Estimated by a model fitted to DFT

- Cr(110)/CaCO3(10−14): ML-r²SCAN+rVV10 (remark: this method failed a lab check: a work of adhesion's change between two substrates) work of interfacial separation per unit area 1.06 J/m²
- P41212 TeO2(101) on Pnma Ca2Si(100): ML-r²SCAN+rVV10 interface separation energy 2.58 J/m²
- P4/mmm CoPt(001) on Fm-3m YH2(111): ML-r²SCAN+rVV10 interface separation energy 2.93 J/m²
- Pd(111)/PtSi(011): ML-r²SCAN+rVV10 (remark: this method has passed no lab check, and failed one on pairs that react) work of interfacial separation per unit area 3.69 J/m²
- orthorhombic FeP2(010) covered by cubic TmMg(100): ML-r²SCAN+rVV10 (remark: this method failed a lab check: work of separation) interface separation energy 3.3 J/m²
- R-3c AlF3(01-12) on R-3m KLaTe2(10-14): ML-r²SCAN+rVV10 interface separation energy 0.61 J/m²
- Sc(0001)/B-terminated YB2(0001): ML-r²SCAN+rVV10 (remark: this method has passed no lab check, and failed one on pairs that react) work of interfacial separation per unit area 7.22 J/m²
- CsCl-type NdHg(111) covered by marcasite-type NiSb2(101): ML-r²SCAN+rVV10 interface separation energy 2.06 J/m²
- Bi(0001)/TiAl-terminated Ti3AlN(001): ML-r²SCAN+rVV10 (remark: this method has passed no lab check, and failed one on pairs that react) work of interfacial separation per unit area 1.13 J/m²
- hexagonal BaAgP(10-10) covered by tetragonal TiAl(001): ML-r²SCAN+rVV10 (remark: this method failed a lab check: work of separation) interface separation energy 2.19 J/m²
- Tl(0001) on LaInO3(001) (orthorhombic perovskite structure): ML-r²SCAN+rVV10 (remark: this method failed a lab check: a work of adhesion's change between two substrates) work of interfacial separation per unit area 0.7 J/m²
- cubic LaZn(110) covered by cubic Mo3Ge(100): ML-r²SCAN+rVV10 interface separation energy 3.05 J/m²
- tetragonal CuInS2(101) covered by fluorite-type PrH2(111): ML-r²SCAN+rVV10 (remark: this method failed a lab check: work of separation) interface separation energy 1.42 J/m²
- hexagonal MgTe(11-20) covered by tetragonal V3B2(110): ML-r²SCAN+rVV10 (remark: this method failed a lab check: work of separation) interface separation energy 1.72 J/m²
- hexagonal Sc5Si3(0001) covered by tetragonal WSi2(110): ML-r²SCAN+rVV10 interface separation energy 3.18 J/m²
- tetragonal Zn3P2(001) covered by orthorhombic Pd3Te2(010): ML-r²SCAN+rVV10 (remark: this method failed a lab check: work of separation) interface separation energy 1.51 J/m²